Surrogate-model predictions

zincblende zinc telluride, sulfur–antimony complex (STe–SbZn) by surrogate HSE -> pair binding energy (positive = bound) for neutral defects 0.42 eV
α-Al2O3 in R-3c, Sn on Al's site next to interstitial Al by estimated HSE (remark: shallow levels aren't counted) -> (2+/4+) level relative to the valence band maximum 3.54 eV
c-elemental silicon, magnesium–lithium complex (Mg_Si–Li_i) by ML-estimated HSE (remark: shallow levels aren't counted) -> acceptor ionization energy (-/0) 0.26 eV
ordered Hf0.5Zr0.5O2 in Pc, lithium–vacancy complex (LiZr–VZr), ordered alloy structure by estimated HSE -> pair binding energy (positive = bound) for (Li_Zr-V_Zr)[2-] from Li_Zr[-] + V_Zr[-] 1.37 eV
α-quartz SiO2 in P3221, Se on O's site next to interstitial O by estimated HSE -> pair binding energy (positive = bound) for (Se_O-O_i)[2+] from Se_O[+] + O_i[+] 2.94 eV
bixbyite diindium trioxide, titanium–nitrogen complex (Ti_In–N_i) by surrogate HSE -> pair binding energy (positive = bound) for (Ti_In-N_i)[3+] from Ti_In[+] + N_i[2+] -0.39 eV
3C-carborundum, nitrogen–sulfur complex (NC–SC) by estimated HSE -> pair binding energy (positive = bound) for EF at the CBM -0.11 eV
wurtzite gallium mononitride in P63mc, selenium–zinc complex (SeN–ZnGa) by surrogate HSE -> pair binding energy (positive = bound) for EF at the VBM 0.5 eV
monoclinic zirconium(IV) oxide, lanthanum–rhenium complex (LaZr–ReZr) by ML-estimated HSE -> pair binding energy (positive = bound) for (La_Zr-Re_Zr)[+] from La_Zr[-] + Re_Zr[2+] 0.62 eV
monoclinic gallium sesquioxide, zirconium–fluorine complex (Zr_Ga–F_i) by ML-predicted HSE (remark: shallow levels aren't counted) -> (0/+) level relative to the valence band maximum 0.83 eV
Cu2O in Pn-3m, B on Cu's site next to C on O's site by ML-HSE -> pair binding energy (positive = bound) for EF at midgap 2.33 eV
tetragonal strontium titanium trioxide, germanium–chromium complex (Ge_Sr–Cr_i) by surrogate HSE (remark: shallow levels aren't counted) -> (+/3+) level relative to the valence band maximum 2.18 eV